ML estimates for real and hypothetical materials

When Ho3SnTe2 (C2/m) is calculated with ML-DFT (r2SCAN), the plasma energy in r2SCAN is 3.75 eV.
When the C2/m NiPS3(001)/I4/mmm Ba2ZrO4(001) heterojunction is calculated with ML-r2SCAN+rVV10 with HSE06 band edges, the valence offset (film less substrate) is -1.18 eV.
When Br1 O3 Sn1 Tb1 (No. 12) is calculated with ML-r2SCANh (remark: without LO-TO splitting), the highest zone-center phonon is 701 cm-1.
We ran ML-DFT (r2SCAN) on the Al2 C1 N1 Y6(331) surface (No. 225) and found that its work function is 2.95 eV.
We ran ML-DFT (r2SCAN) on Si–Y–Mg–La–O glass (18 at.% Si, 10.5 at.% Y, 5.2 at.% Mg, 3.7 at.% La and 62.5 at.% O) (remark: a learned potential made the glass) and found that its estimated gap with tail states is 4.54 eV.
When the AuPb2/CdTe(001) contact is calculated with ML-DFT (r2SCAN), the interface energy is 0.36 J/m².
When B2 Ge1 Mo3 Sc2 (No. 121) is calculated with ML-DFT (PBEsol), the formation energy is -0.45 eV/atom.
We ran ML-DFT (r2SCAN) on the (31-1) surface of HAsO3 (C2/c) (from the bulk band edges) and found that its ionization potential is 8.77 eV.
When the (001) surface of YMnInO5 (Pnma) is calculated with ML-DFT (r2SCAN), the surface energy is 1.36 J/m2.
When B1 Bi2 N1 Ti4 (No. 166) is calculated with ML-DFT (r2SCAN), the estimated band gap is 0.00 eV.
We ran ML-hybrid DFT (HSE06) on Al1 Cr5 Cu2 Mg11 Se20 (No. 12) and found that its estimated band gap is 0.00 eV.
We ran ML-r2SCAN+rVV10 on Cr1 Ge13 Na1 Se6 Te9 (No. 2) and found that its estimated band gap is 0.34 eV.
We ran ML-r2SCAN+rVV10 with HSE06 band edges on I-42m Zr3GeO8(001) on I-42d CuInS2(101) and found that its valence offset (film less substrate) is -3.18 eV.
When Ga2 Ge4 O11 (No. 5) is calculated with ML-DFT (r2SCAN) (remark: without LO-TO splitting), the highest zone-center phonon is 976 cm-1.
We ran ML-HSE06 with spin–orbit coupling on a ZnS0.25Se0.5Te0.25/Al0.875Ga0.125As0.9375P0.0625 heterostructure on a (110) GaP substrate (remark: this method failed a lab check) and found that its electron barrier from the first layer into the second is -0.25 eV.
We ran ML-DFT (r2SCAN) on Mn1 O2 (No. 136) (remark: without LO-TO splitting) and found that its highest zone-center phonon is 776 cm-1.
When In1 Sc2 Se4 (No. 12) is calculated with an ML model of an optimally tuned hybrid with spin-orbit coupling, the estimated band gap is 1.60 eV.
We ran ML-r2SCAN+rVV10 on the Mg1 S1(100) surface (No. 225) and found that its ionization potential is 5.75 eV.
When Ca4 La3 Mg4 (No. 71) is calculated with ML-DFT (r2SCAN), the plasma frequency is 2.14 eV.
We ran ML-r2SCAN+rVV10 with HSE06 band edges on the Ia-3 Dy2O3(110)/P6_3mc AlN(10-10) heterojunction (remark: 4f levels left out) and found that its valence offset (film less substrate) is -1.07 eV.
When the (100) surface of Zr8CN2 (C2/m) is calculated with ML-DFT (r2SCAN), the surface energy is 1.85 J/m2.
When Cu1 Fe1 Ge1 Pd8 Ti2 (No. 123) is calculated with ML-DFT (r2SCAN), the plasma frequency is 2.96 eV.
When the Fm-3m ZrO2(111)/Fm-3m PbS(110) heterojunction, fit 3 is calculated with ML-r2SCAN+rVV10 with HSE06 band edges, the valence offset (film less substrate) is -2.82 eV.
When a ZnSe1−xTex (x = 0.1875)/Si1−xGex (x = 0.25) heterostructure on a (001) Si0.5Ge0.5 substrate is calculated with ML-HSE06 with spin–orbit coupling (remark: this method failed a lab check), the hole barrier from the first layer into the second is -0.45 eV.